These calculated values have been blurred a little, so none is exact

crystal, system, theory, remark, result
4H-SiC, P_int in charge state +3, approximate r2SCAN, -, diffusion barrier (within the (0 0 1) plane) 1.86 eV
InGaZnO4, "Na atom at an interstitial site in the +1 charge state, ordered crystalline", approximate r2SCAN, -, migration enthalpy (along [0 1 0]) 0.72 eV
ZrN, "F_i, rock-salt", approximate r2SCAN, -, activation energy for migration (in all three dimensions) 1.74 eV
WS2, "F atom at an interstitial site carrying total charge -1, bulk 2H", approximate r2SCAN, "r2SCAN's barrier changed by -0.12 eV from the smaller supercell to the larger, so it may not be converged in the cell's size", hopping barrier for long-range diffusion (within the (0 0 1) plane) 1.56 eV